Neural-network predictions (not simulated directly):

| crystal | symmetry | system | theory | remark | result |
|---|---|---|---|---|---|
| wurtz-stannite AgCd$_{2}$GaS$_{4}$ | - | Si substitutional on Ga, in the growth that favours it most | ML-r²SCAN with HSE06 band edges | further charges may be stable | midgap formation energy 0.1 eV |
| Pb$_{8}$ZrTi$_{15}$O$_{48}$ | Cm | Sn substitutional on Pb, in the growth that favours it most | ML-r²SCAN with HSE06 band edges | further charges may be stable | midgap formation energy 0.1 eV |
| InAlO3 | Pnma | O vacancy, in the growth that favours it most | ML-r²SCAN with HSE06 band edges | further charges may be stable | midgap formation energy 0.3 eV |
| La$_{3}$AgSiS$_{7}$ | P6$_{3}$ | Mg substitutional on La, in the growth that favours it most | ML-r²SCAN with HSE06 band edges | further charges may be stable | midgap formation energy 0.9 eV |
| TlGdSe2 | P63/mmc | Tl vacancy | an ML model of the study of a defect (r²SCAN, against HSE06's band edges) | further charges may be stable | ΔH$_{f}$ of the defect at E$_{F}$ = E$_{VBM}$ + E$_{g}$/2 in its most favorable growth limit -0.6 eV |
| Zn$_{2}$Sn$_{2}$As$_{3}$P | C2 | Al substitutional on Zn, in the growth that favours it most | ML-r²SCAN+rVV10 with HSE06 band edges | further charges may be stable | midgap formation energy 0.3 eV |
| NaCdPO4 | Fmm2 | interstitial O, in the growth that favours it most | ML-r²SCAN with HSE06 band edges | further charges may be stable | midgap formation energy 2.9 eV |
| Sr2Bi2O2Se3 | C2/m | S on O's site, in the growth that favours it most | ML-r²SCAN with HSE06 band edges | further charges may be stable | midgap formation energy 1.6 eV |
| sodalite-type Mg$_{4}$P$_{6}$N$_{12}$S | - | F substitutional on S, in the growth that favours it most | ML-r²SCAN with HSE06 band edges | further charges may be stable | midgap formation energy 0.7 eV |
| SrSn$_{3}$S$_{4}$ | Pm | As substitutional on S, in the growth that favours it most | ML-r²SCAN+rVV10 with HSE06 band edges | further charges may be stable | midgap formation energy 0.4 eV |
| Bi2Ge2O7 | P4/ncc | interstitial Ag | an ML model of the study of a defect (r²SCAN, against HSE06's band edges, with one trapped carrier's self-interaction removed) | further charges may be stable | ΔH$_{f}$ of the defect at E$_{F}$ = E$_{VBM}$ + E$_{g}$/2 in its most favorable growth limit 2.0 eV |
| Sr2Ca3Sc7Cu3Se6S11 | P-1 | Sc vacancy, in the growth that favours it most | ML-r²SCAN with HSE06 band edges | further charges may be stable | midgap formation energy 1.2 eV |